Surrogate-model predictions

hexagonal Cd(0001) grown on cubic ZrO2(111) / ML-estimated r2SCAN+rVV10 (remark: this method failed a lab check: work of separation) / work of separation 0.5 J/m²